Estimated by a model fitted to DFT

Task: estimate the surrogate HSE06 result for the Cd_Ga-Hf_Ga complex in wurtzite GaN.
Answer: binding energy at E_F = mid-gap 0.56 eV

Task: estimate the ML-HSE06 result for C on the Al sublattice and one Cu atom in an interstitial position side by side in α-Al2O3.
Answer: binding energy for C_Al(+1) + Cu_i(+2) → C_Al–Cu_i(+3) 0.57 eV